## amorphous Zn0.47Mg0.25Sn0.17Ga0.11O1.225
ML-r²SCAN+rVV10 results
remark: a learned potential made the glass
density: 5.25 g/cm³

## Ni4PdAg2Al (space group R-3m)
ML-r²SCAN results
plasma frequency: 4.73 eV

## C16H13N3O4 (space group P-1)
ML-r²SCAN+rVV10 results
mean electron effective mass: 8.1 m_e

## ZnGaAl2SiN5 (space group P21), (001) surface
ML-r²SCAN results
surface energy: 2.05 J/m2

## AlZn2NiPt2 (space group Pmm2)
ML-r²SCAN results
predicted band gap: 0.00 eV

## BiSnS2Br (space group Cmcm)
ML-r²SCAN+rVV10 results
formation energy: -0.60 eV/atom

## amorphous Ge0.31Se0.45S0.24
ML-r²SCAN+rVV10 results
remark: a learned potential made the glass
formation energy: -0.21 eV/atom

## Fm-3m Au(111) on Pnnm RuSb2(110)
ML-r²SCAN+rVV10 with HSE06 band edges results
remark: this method failed a lab check
electron barrier: -0.06 eV

## Sr3Ga3SbC2O14 (space group P321), v_Sr, in the growth that favours it most
ML-r²SCAN with HSE06 band edges results
remark: further charges may be stable
formation energy with Fermi level in mid gap: 2.16 eV

## Ti(11-20)/1L InSe junction
ML-r²SCAN+rVV10 results
unrelaxed work of separation: 5.72 J/m²

## AgScSi3O8 (space group P-1)
ML-r²SCAN results
electronic permittivity: 3.00

## Cs2LiSbCl6 (space group Fm-3m)
ML-r²SCAN+rVV10 results
hole mass: 1.60 m_e

## SrW4O12 (space group Im-3m)
ML-HSE results
predicted band gap: 0.00 eV

## Mg3Pd20P6 (space group Fm-3m)
ML-r²SCAN results
plasma frequency: 3.04 eV

## SrNb2FN2 (space group P-3m1)
ML-r²SCAN results
shear modulus: 90 GPa

## amorphous Ir44Ta32Si24 oxide
an ML model of a learned potential results
density: 4.99 g/cm³

## interface of In0.4375Al0.5625As0.75P0.25 with In0.375Al0.125Ga0.5As on a (110) ZnTe substrate
ML-HSE06 with spin–orbit coupling results
remark: this method failed a lab check
hole barrier from the first layer into the second: -0.28 eV

## Fe2MoS6 (space group Aea2)
ML-r²SCAN+U results
bulk modulus: 25.2 GPa

## K in Mo at 650 K
ML-r²SCAN results
free energy of segregation to grain boundaries: -2.27 eV

## Ba2NiAs2 (space group Cmcm)
ML-r²SCAN results
shear modulus: 21.5 GPa

## amorphous Te0.61Sr0.33Ti0.06O1.67
ML-r²SCAN results
remark: a learned potential made the glass
static dielectric constant: 15.5

## Al3PO6 (space group Pna21), (010) surface plane
ML-r²SCAN+U results
ionization energy: 6.95 eV

## amorphous Ge0.18Sb0.45Se0.37
ML-r²SCAN with HSE06's shift results
remark: a learned potential made the glass; this method failed a lab check
predicted Tauc gap: 0.49 eV

## P63/mcm Ti5Si3(10-10) on P-3m1 Nd2O3(01-11)
ML-r²SCAN+rVV10 with HSE06 band edges results
remark: this method failed a lab check; 4f levels left out
electron barrier: 0.94 eV